Predictions of a model fitted to DFT for materials that may not exist (not calculations):

monoclinic Cd<sub>2</sub>LuMnO<sub>6</sub> [#14] was studied in ML-r2SCAN, where its Drude plasma frequency equals 1.08 eV.

orthorhombic CoInSn<sub>2</sub> [#63] was studied in ML-r2SCAN, where its Drude plasma frequency equals 3.45 eV.

hexagonal Sc<sub>3</sub>NiRh<sub>2</sub>Sn<sub>3</sub> [#189] was studied in ML-r2SCAN, where its Drude plasma frequency equals 3.23 eV.

triclinic Sr<sub>4</sub>Bi<sub>11</sub> [#2] was studied in ML-r²SCAN+rVV10, where its Drude plasma frequency equals 2.94 eV.

Within ML-r2SCAN, tetragonal YMgCuNiO [#139] is found to have a Drude plasma frequency of 4.30 eV.

orthorhombic SrPdSn<sub>6</sub> [#38] was studied in ML-r2SCAN, where its Drude plasma frequency equals 4.71 eV.

rhombohedral Sr<sub>2</sub>Ta<sub>15</sub>O<sub>32</sub> [#148] was studied in ML-r²SCAN, from the Fermi surface, where its directionally averaged Drude plasma energy equals 0.55 eV.

cubic MgIrBi [#216] was studied in ML-r2SCAN, where its Drude plasma frequency equals 5.82 eV.

monoclinic Ba<sub>5</sub>PdP [#11] was studied in ML-r²SCAN+rVV10, where its Drude plasma frequency equals 1.20 eV.

Within ML-r2SCAN, tetragonal YFePt<sub>6</sub> [#123] is found to have a Drude plasma frequency of 4.15 eV.

tetragonal La<sub>8</sub>Ca<sub>5</sub>S [#82] was studied in ML-r2SCAN, where its Drude plasma frequency equals 1.16 eV.

Within ML-r²SCAN+rVV10, monoclinic Ag<sub>8</sub>BiO<sub>6</sub> [#10] is found to have a Drude plasma frequency of 1.63 eV.

monoclinic Pt<sub>5</sub>Ge [#12] was studied in ML-r2SCAN, where its Drude plasma frequency equals 3.96 eV.

Within ML-r²SCAN+rVV10, monoclinic Ta<sub>3</sub>Se<sub>2</sub>S<sub>4</sub> [#12] is found to have a Drude plasma frequency of 2.71 eV.

Within ML-r2SCAN, tetragonal La<sub>5</sub>GaSn<sub>2</sub> [#140] is found to have a Drude plasma frequency of 1.70 eV.

monoclinic Ca<sub>6</sub>Co<sub>2</sub>Sn<sub>3</sub>Pt [#11] was studied in ML-r2SCAN, where its Drude plasma frequency equals 1.67 eV.

Within ML-r2SCAN, trigonal SrLa<sub>2</sub>Co [#164] is found to have a Drude plasma frequency of 2.76 eV.

CeMgCo3Sn2Pd7 [I-4] was studied in ML-r2SCAN, where its Drude plasma frequency equals 2.73 eV.

Within ML-r²SCAN+rVV10, monoclinic BaSr<sub>3</sub>Pd<sub>2</sub> [#12] is found to have a Drude plasma frequency of 2.07 eV.

orthorhombic CaNiZn [#62] was studied in ML-r2SCAN, where its Drude plasma frequency equals 4.18 eV.

Within ML-r2SCAN, cubic GaMnPdSn [#216] is found to have a Drude plasma frequency of 5.99 eV.

Ra10Zr5Ti2O4 [I4/mmm] was studied in ML-r²SCAN+rVV10, where its Drude plasma frequency equals 1.75 eV.

tetragonal TcMn<sub>2</sub>C [#123] was studied in ML-r2SCAN, where its Drude plasma frequency equals 3.88 eV.

Within ML-r2SCAN, tetragonal ScAl<sub>2</sub>Sn [#139] is found to have a Drude plasma frequency of 5.40 eV.

tetragonal KGdSb [#129] was studied in ML-r²SCAN+rVV10, where its Drude plasma frequency equals 1.27 eV.

monoclinic Ti<sub>3</sub>SiAuN<sub>2</sub> [#6] was studied in ML-r2SCAN, where its Drude plasma frequency equals 3.18 eV.

cubic ScZnCuAg [#216] was studied in ML-r2SCAN, where its Drude plasma frequency equals 5.53 eV.

Within ML-r2SCAN, monoclinic La<sub>2</sub>Pd<sub>6</sub>BiB [#12] is found to have a Drude plasma frequency of 3.05 eV.

Within ML-r²SCAN+rVV10, monoclinic Ta<sub>2</sub>NiSe<sub>2</sub>S<sub>4</sub> [#12] is found to have a Drude plasma frequency of 1.81 eV.

Within ML-r2SCAN, Sr2NiZn2 [C2/m] is found to have a Drude plasma frequency of 3.15 eV.

trigonal Sr<sub>24</sub>Ni<sub>3</sub>Pd<sub>2</sub>Rh<sub>4</sub> [#147] was studied in ML-r²SCAN+rVV10, where its Drude plasma frequency equals 1.66 eV.

orthorhombic Ce<sub>2</sub>AlSi [#38] was studied in ML-r2SCAN, where its Drude plasma frequency equals 1.85 eV.